Machine-learning estimates, not calculations

Compound, Space group, System, Functional, Result
α-quartz silicon dioxide, P3221, Re substituting for Si next to K at an interstitial site, surrogate HSE06, E_bind for (Re_{Si}–K_{i})⁻ from Re_{Si}⁰ + K_{i}⁻ (> 0 is attractive) 1.68 eV
cubic yttrium(III) oxide, Ia-3, Ge substituting for Y next to Ta substituting for Y, ML-HSE06, E_bind for (Ge_{Y}–Ta_{Y})³⁺ from Ge_{Y}⁺ + Ta_{Y}²⁺ (> 0 is attractive) 0.11 eV
monoclinic hafnium dioxide, -, Nb substituting for Hf next to Ta substituting for Hf, ML-predicted HSE06, E_bind for Fermi level at the host's own trapped hole's level (> 0 is attractive) -0.15 eV
hafnon (hafnium orthosilicate), -, La substituting for Si next to Y substituting for Hf, ML-predicted HSE06, E_bind for (La_{Si}–Y_{Hf})⁻ from La_{Si}⁰ + Y_{Hf}⁻ (> 0 is attractive) 0.13 eV
zinc-blende SiGe, F-43m, "Al on Si's site next to Zn on Ge's site, an ordered alloy", ML-estimated HSE06, E_bind for (Al_{Si}–Zn_{Ge})²⁻ from Al_{Si}⁻ + Zn_{Ge}²⁻ + h⁺ (> 0 is attractive) -0.42 eV
wurtzite gallium(III) nitride, -, Sb substituting for Ga next to Li at an interstitial site, estimated HSE06, E_bind for Fermi energy at the conduction band edge (> 0 is attractive) -0.21 eV
h-BN, P63/mmc, Ag on B's site next to K on B's site, surrogate HSE06, E_bind for (Ag_{B}–K_{B})⁻ from Ag_{B}⁻ + K_{B}⁰ (> 0 is attractive) 2.06 eV
ordered Hf0.5Zr0.5O2, Pc, "Ag substituting for Hf next to La substituting for Zr, modeled as an ordered alloy", ML-predicted HSE06, E_bind for (Ag_{Hf}–La_{Zr})²⁻ from Ag_{Hf}⁻ + La_{Zr}⁻ (> 0 is attractive) 0.45 eV